A fitted model's guesses for known or invented materials (not first-principles results).

Fm-3m LaS(100) on P63mc InN(11-20), fit 4; ML-r²SCAN+rVV10 with HSE06 band edges (remark: this method failed a lab check); n-type barrier height: -0.85 eV
1T'-MoTe<sub>2</sub> (001) contact on silver indium sulfide (101); ML-r²SCAN+rVV10 with HSE06 band edges (remark: this method failed a lab check); n-type barrier height: 0.42 eV
titanium (10-11) contact on Bi<sub>2</sub>OTe<sub>2</sub> (001) [P4/nmm]; ML-r²SCAN+rVV10 with HSE06 band edges (remark: this method failed a lab check); n-type barrier height: -0.46 eV
dimolybdenum carbide (010) contact on cadmium diarsenide (100); ML-r²SCAN+rVV10 with HSE06 band edges (remark: this method failed a lab check); n-type barrier height: 0.14 eV
LaPd<sub>3</sub> (111) contact on cadmium chloride (0001); ML-r²SCAN+rVV10 with HSE06 band edges (remark: this method failed a lab check); n-type barrier height: 0.17 eV
dinickel silicide (001) contact on lead zirconate (001); ML-r²SCAN+rVV10 with HSE06 band edges (remark: this method failed a lab check); n-type barrier height: 0.82 eV
I4/mmm TiH2(101) on P-3m1 CaMg2As2(0001); ML-r²SCAN+rVV10 with HSE06 band edges (remark: this method failed a lab check); n-type barrier height: 0.86 eV
P63/mmc Os(10-11) on Fm-3m CdF2(111); ML-r²SCAN+rVV10 with HSE06 band edges (remark: this method failed a lab check); n-type barrier height: 0.73 eV